| crystal | symmetry | system | method | predicted gap at face [eV] |
|---|---|---|---|---|
| K2Li2NpTe4(201) | C2/m, No. 12 | - | ML-r2SCAN+rVV10 | 0.8 |
| TiCl2O6F2(11-22) | P-3, No. 147 | - | ML-r2SCAN+rVV10 | 3.2 |
| MgZnGeO4(101) | Imma, No. 74 | - | ML-DFT (r2SCAN) | 2.6 |
| Sr2Sn3O8 | P312 | (10-11) surface | ML-DFT (r2SCAN) | 2.6 |
| Cs5SnBi2P | P21/c | (10-3) surface | ML-r2SCAN+rVV10 | 0.5 |
| K5NaNi5(P2O7)4(-121) | P1, No. 1 | - | ML-r2SCAN+U | 2.7 |
| TlCrS2O8(10-1) | C2/m, No. 12 | - | ML-r2SCAN+rVV10 | 2.5 |
| CsBa2Co2F11(001) | I4/mmm, No. 139 | - | ML-r2SCAN+U | 2.4 |
| BaSr5Te6(11-2) | C2/m, No. 12 | - | ML-r2SCAN+rVV10 | 2.1 |
| SrGa4O7(10-11) | P63/m, No. 176 | - | ML-DFT (r2SCAN) | 2.8 |
| MnMg2O4(100) | Fd-3m, No. 227 | - | ML-r2SCAN+U | 1.1 |
| ordered Sc0.25Al0.5625Ga0.1875N(100) | Cmc21, No. 36 | - | ML-DFT (r2SCAN) | 2.1 |
| BeAlMoO4(010) | Pnma, No. 62 | - | ML-r2SCAN+U | 2.1 |
| Ge3H4KN3OS3 | P-1 | (001) surface | ML-r2SCAN+rVV10 | 3.0 |
| ordered CuI0.5Br0.5(31-2) | C2/m, No. 12 | - | ML-r2SCAN+rVV10 | 1.4 |
| LiMgVO4(110) | Pnma, No. 62 | - | ML-DFT (r2SCAN) | 3.3 |